# A fitted model's guesses for materials that may not exist (not calculations)

ML-PBEsol+U run on CaMo3O6 (space group R3m) finished: strongest infrared line = 466 cm-1
ML-r²SCAN+U and PBEsol+U run on MgMnIn2O6 (space group P21/c, monoclinic) finished: strongest infrared line = 465 cm-1
ML-r²SCAN and HSE06 run on SrRu2O6 (space group Pbam) finished: strongest infrared line = 500 cm-1
ML-r²SCAN+rVV10 and r²SCAN run on K10Na5Y2B3N10 (space group C2/m, monoclinic) finished: strongest infrared line = 1563 cm-1
ML-r2SCAN meta-GGA run on Rb2Sm3TaI2O13 (space group P3m1) finished: strongest infrared line = 437 cm-1
ML-r2SCAN meta-GGA run on InGa4As5 (space group P21) finished: strongest infrared line = 250 cm-1
ML-r²SCAN+rVV10 and r²SCAN run on KYSiS4 (space group P21, monoclinic) finished: strongest infrared line = 518 cm-1
ML-r2SCAN meta-GGA run on Sm2Y2O7 (space group P-1, triclinic) finished: strongest infrared line = 282 cm-1
ML-r²SCAN+rVV10 and PBEsol+U run on Cs2MnP2Se6 (space group P21/c, monoclinic) finished: strongest infrared line = 453 cm-1
ML-r2SCAN meta-GGA run on Li2CuAs (space group P42/m, tetragonal) finished: strongest infrared line = 291 cm-1
ML-r2SCAN meta-GGA run on CuAs2O6 (space group Pmna, orthorhombic) finished: strongest infrared line = 696 cm-1
ML-r²SCAN+rVV10 and r²SCAN run on AsSeS2 (space group P1, triclinic) finished: strongest infrared line = 314 cm-1
ML-r2SCAN meta-GGA run on CaBe(CO3)2 (space group Pc, monoclinic) finished: strongest infrared line = 1447 cm-1
ML-r2SCAN meta-GGA run on Sr3Ge2O7 (space group I4/mmm) finished: strongest infrared line = 261 cm-1
ML-r²SCAN+rVV10 and r²SCAN run on Sr2CaIn2As4 (space group C2/m, monoclinic) finished: strongest infrared line = 166 cm-1
ML-r2SCAN meta-GGA run on LiVO2(OH)2 (space group Pmma, orthorhombic) finished: strongest infrared line = 2683 cm-1
ML-r²SCAN and HSE06 run on Bi3AlO6 (space group P1, triclinic) finished: strongest infrared line = 544 cm-1
ML-r2SCAN meta-GGA run on AgH4F5 (space group I41/a, tetragonal) finished: strongest infrared line = 3380 cm-1
ML-r²SCAN+rVV10 and r²SCAN run on chromium thiochloride (space group C2/m, monoclinic) finished: strongest infrared line = 302 cm-1
ML-r²SCAN+U and PBEsol+U run on low-temperature trivanadium pentoxide finished: strongest infrared line = 475 cm-1
ML-r²SCAN+rVV10 and r²SCAN run on YSb3S6 (space group P21/m, monoclinic) finished: strongest infrared line = 158 cm-1
ML-r2SCAN meta-GGA run on Lu3NbO7 (space group C2221, orthorhombic) finished: strongest infrared line = 298 cm-1
ML-r²SCAN+U and HSE06 run on SrLaBiMoO6 (space group Pc, monoclinic) finished: strongest infrared line = 372 cm-1
ML-r²SCAN+rVV10 and r²SCAN run on Ag2In2SeS3 (space group C2) finished: strongest infrared line = 300 cm-1